Surrogate-model predictions

[ML-estimated r2SCAN+rVV10] Ni (001) bonded to WSi-terminated W₅Si₃ (110) (remark: this method has passed no lab check, and failed one on pairs that react): work of separation = 4.97 J/m²
[ML-estimated r2SCAN+rVV10] BeO₂H₂ (001) with a MnAl (001) overlayer (remark: this method failed a lab check: work of separation): work of separation = 0.85 J/m²
[ML-estimated r2SCAN+rVV10] Zr₃Si (110) with a CrB₄ (100) overlayer: work of separation = 5.61 J/m²
[ML-estimated r2SCAN+rVV10] Os (0001) bonded to ZnTiO₃ (0001) (remark: this method failed a lab check: a work of adhesion's change between two substrates): work of separation = 1.29 J/m²
[ML-estimated r2SCAN+rVV10] BaGeF₆ (112̄0) with a Mg (0001) overlayer (remark: this method failed a lab check: work of separation): work of separation = 0.41 J/m²
[ML-estimated r2SCAN+rVV10] Na (110) bonded to PbWO₄ (101) (remark: this method failed a lab check: a work of adhesion's change between two substrates): work of separation = 0.84 J/m²
[ML-estimated r2SCAN+rVV10] Sr (001) bonded to PtCoO₂ (011̄2) (remark: this method has passed no lab check, and failed one on pairs that react): work of separation = 2.22 J/m²
[ML-estimated r2SCAN+rVV10] LaSeF (101̄0) with a TiB (001) overlayer (remark: this method failed a lab check: work of separation): work of separation = 1.62 J/m²
[ML-estimated r2SCAN+rVV10] Cu₃Au (100) with an YAg (111) overlayer: work of separation = 3.15 J/m²
[ML-estimated r2SCAN+rVV10] V₃B₄ (112) with a Ni₂B (110) overlayer: work of separation = 5.03 J/m²
[ML-estimated r2SCAN+rVV10] KSmS₂ (101̄4) with a V₃B₄ (001) overlayer (remark: this method failed a lab check: work of separation): work of separation = 1.65 J/m²
[ML-estimated r2SCAN+rVV10] RuAs₂ (010) with a Pb (111) overlayer (remark: this method failed a lab check: work of separation): work of separation = 1.25 J/m²